Estimates for ideal, clean interfaces

ML-r²SCAN+rVV10 gives the tetragonal FeNi(001)/hexagonal Pd2Ge(11-21) interface an ideal work of separation (W_sep) of 3.36 J m⁻².
ML-r²SCAN+rVV10 predicts that the hexagonal YCu5(0001)/rhombohedral Y6WO12(10-11) interface (remark: this method failed a lab check: work of separation) has an ideal work of separation (W_sep) of 2.13 J m⁻².
ML-r²SCAN+rVV10 predicts that P4/nmm BaHBr(001) on Pbcm PbO(100) has an ideal work of separation (W_sep) of 0.19 J m⁻².
ML-r²SCAN+rVV10 gives P63/mmc Nb4AlC3(0001) on Pm-3m RbGeI3(110) (remark: this method failed a lab check: work of separation) an ideal work of separation (W_sep) of 1.91 J m⁻².